Surrogate-model predictions

Task: estimate the ML-predicted r2SCAN+rVV10 result for the P42/mnm CoGa3(001)/P-62m TaN(11-20) interface.
Answer: work of separation (WoS) 2.4 J/m2

Task: estimate the ML-predicted r2SCAN+rVV10 result for the Pnma PtSi(100)/Pnma GeSe(100) interface (remark: this method failed a lab check: work of separation).
Answer: work of separation (WoS) 1.1 J/m2

Task: estimate the ML-predicted r2SCAN+rVV10 result for the Fm-3m ThP(100)/P63/mmc ZrNi3(10-10) interface.
Answer: work of separation (WoS) 3.1 J/m2

Q: What does ML-predicted r2SCAN+rVV10 give for the I4/mmm Hf3Te2(001)/Fm-3m Cu(100) interface?
A: The work of separation (WoS) is 1.1 J/m2.

Task: estimate the ML-predicted r2SCAN+rVV10 result for MnP-structured PdSi(111) with a Ba(110) overlayer (remark: this method has passed no lab check, and failed one on pairs that react).
Answer: interfacial cleavage energy 2.1 J/m2

Q: What does ML-predicted r2SCAN+rVV10 give for the Cmcm Zr3AlN(001)/Pa-3 PdAs2(100) interface?
A: The work of separation (WoS) is 3 J/m2.

Task: estimate the ML-predicted r2SCAN+rVV10 result for P4mm PbTiO3(210) on P4/nmm BaZrN2(001).
Answer: work of separation (WoS) 1.8 J/m2

Task: estimate the ML-predicted r2SCAN+rVV10 result for the P63/mmc WB2(10-12)/Fm-3m NdSe(100) interface.
Answer: work of separation (WoS) 2.1 J/m2

Task: estimate the ML-predicted r2SCAN+rVV10 result for HfO2(001) (tetragonal zirconia type) with a Cu(001) overlayer (remark: this method failed a lab check: a work of adhesion's change between two substrates).
Answer: interfacial cleavage energy 1 J/m2

Task: estimate the ML-predicted r2SCAN+rVV10 result for the Pnma Pt2Ge3(001)/Cmmm Ta5B6(010) interface.
Answer: work of separation (WoS) 3.4 J/m2

Task: estimate the ML-predicted r2SCAN+rVV10 result for the R-3m PdCoO2(0001)/Pm-3m Ti3InN(100) interface.
Answer: work of separation (WoS) 5.2 J/m2

Task: estimate the ML-predicted r2SCAN+rVV10 result for the R-3m AgScO2(11-20)/P63mc GaN(10-10) interface.
Answer: work of separation (WoS) 2.2 J/m2